Crystal & Symmetry & System & Method & Remark & Result \\
\hline
MnSO4·5H2O & P-1 & - & ML-r2SCAN+U & without LO-TO splitting & top optical phonon 3719 cm-1 \\
NaLi3CrMo2O11 & P-1 & (010) surface & ML-r2SCAN+U & - & ionization energy 7.6 eV \\
amorphous W65Hf22Al7Si6 oxynitride with 34% N & - & - & ML-r²SCAN & a learned potential made the glass & static dielectric constant 15 \\
NbRh₃ in contact with F-terminated diamond(100) & - & - & ML-r2SCAN with HSE06 band edges & this method failed a lab check & electron barrier 1.1 eV \\